## LaNdNi4P2Sn2 in P4/nmm, tetragonal
ML-r2SCAN meta-GGA results
single-crystal elastic constant C33: 152 GPa

## GaHf2P in R-3m, rhombohedral
ML-r2SCAN meta-GGA results
single-crystal elastic constant C33: 188 GPa

## BrCa2N in Pna2_1, orthorhombic
ML-r2SCAN meta-GGA results
single-crystal elastic constant C33: 77 GPa

## Ba3LaNa2O8 in Amm2, orthorhombic
ML-r²SCAN+U results
single-crystal elastic constant C33: 103 GPa

## CFe2Ga2Sr in P4/mmm, tetragonal
ML-r2SCAN meta-GGA results
single-crystal elastic constant C33: 168 GPa

## BiMg5Ni4 in P4/mmm, tetragonal
ML-r2SCAN meta-GGA results
single-crystal elastic constant C33: 87 GPa

## Ag4Pt6Sn3 in C2, monoclinic
ML-r2SCAN meta-GGA results
single-crystal elastic constant C33: 208 GPa

## Ca6Ir3OsRu2O18 in P212121
ML-r²SCAN+U results
single-crystal elastic constant C33: 283 GPa

## Au2CoZr2 in I4/mmm, tetragonal
ML-r2SCAN meta-GGA results
single-crystal elastic constant C33: 223 GPa

## B4Sc3 in Immm, orthorhombic
ML-r2SCAN meta-GGA results
single-crystal elastic constant C33: 299 GPa

## Sr6Zr2NbAlAg2 in Pmc21
ML-r2SCAN meta-GGA results
single-crystal elastic constant C33: 50 GPa

## MnAu3Ge2 in Pnma
ML-r2SCAN meta-GGA results
single-crystal elastic constant C33: 130 GPa

## 6H-perovskite Ba3MgO9Sb2
ML-r2SCAN meta-GGA results
single-crystal elastic constant C33: 242 GPa

## In3Pd2PtThY2 in I4/mmm, tetragonal
ML-r2SCAN meta-GGA results
single-crystal elastic constant C33: 140 GPa

## Al2Ni3Y in P6/mmm, hexagonal
ML-r2SCAN meta-GGA results
single-crystal elastic constant C33: 266 GPa

## Ba4MnCr2FeO12 in P-42m
ML-r²SCAN+U results
single-crystal elastic constant C33: 224 GPa

## F5LaMg in C2/c, monoclinic
ML-r²SCAN+U results
single-crystal elastic constant C33: 127 GPa

## ThNi5Ge3P11 in P4/mmm
ML-r2SCAN meta-GGA results
single-crystal elastic constant C33: 261 GPa

## BaRhZn in P-6m2, hexagonal
ML-r2SCAN meta-GGA results
single-crystal elastic constant C33: 68 GPa

## NiPtSe4 in P2/m, monoclinic
ML-r²SCAN+rVV10 results
single-crystal elastic constant C33: 65 GPa

## CrW2TeO12 in P1
ML-r2SCAN meta-GGA results
single-crystal elastic constant C33: 174 GPa

## SnIr7 in I4/mmm
ML-r2SCAN meta-GGA results
single-crystal elastic constant C33: 515 GPa

## Au3Cu2In3 in P-62m, hexagonal
ML-r2SCAN meta-GGA results
single-crystal elastic constant C33: 137 GPa

## As6Co5Mn7P6 in P321, trigonal
ML-r2SCAN meta-GGA results
single-crystal elastic constant C33: 196 GPa